Ca3Sc2In4Fe7Ni (space group Cmmm) was studied in ML-r2SCAN, where its reflectivity at the dip wavelength equals 47 %. Within ML-r2SCAN, intermetallic MgHf2Mo (space group P4/mmm) is found to have a reflectivity at the dip wavelength of 46 %. Within ML-r2SCAN, intermetallic Ca5Zn6 (space group Cmmm) is found to have a reflectivity at the dip wavelength of 55 %. intermetallic Y2Ga (space group P6_3/mmc) was studied in ML-r2SCAN, where its reflectivity at the dip wavelength equals 41 %. intermetallic Ti3Mo2La (space group P4/mmm) was studied in ML-r2SCAN, where its reflectivity at the dip wavelength equals 53 %. LaGa2Si2 (space group Fddd) was studied in ML-r2SCAN, where its reflectivity at the dip wavelength equals 54 %. Within ML-r2SCAN, Fe4Pd2InSi (iron palladium indium silicide) (space group P-4m2) is found to have a reflectivity at the dip wavelength of 45 %. Within ML-r2SCAN, Ca2Pt2GeSi (space group P4mm) is found to have a reflectivity at the dip wavelength of 36 %. Within ML-r2SCAN, intermetallic TiPd9Ir2 (space group P4/mmm) is found to have a reflectivity at the dip wavelength of 65 %. intermetallic Gd6Sn5 (space group Immm) was studied in ML-r2SCAN, where its reflectivity at the dip wavelength equals 43 %. Ta2SiAsIr2W3 (space group Pmn21) was studied in ML-r2SCAN, where its reflectivity at the dip wavelength equals 50 %. Within ML-r2SCAN, intermetallic La5Ru2Ir (space group I4/mcm) is found to have a reflectivity at the dip wavelength of 55 %. Within ML-r2SCAN, BiNiPO (space group I-43m) is found to have a reflectivity at the dip wavelength of 39 %. Pd15AuSb4 (palladium gold antimonide) (space group P4/mmm) was studied in ML-r2SCAN, where its reflectivity at the dip wavelength equals 62 %. Within ML-r2SCAN, Y2Ni4GeP3 (space group P6_3/mmc) is found to have a reflectivity at the dip wavelength of 39 %. Sn4PSe3 (space group I4/mmm) was studied in ML-r2SCAN, where its reflectivity at the dip wavelength equals 60 %.